Rough figures, taken from calculations and perturbed at random

approximate HSE06 run on monoclinic HfO2, C substituting for O next to In on the Hf site finished: binding energy (positive if they attract) (between neutral defects) = 3.51 eV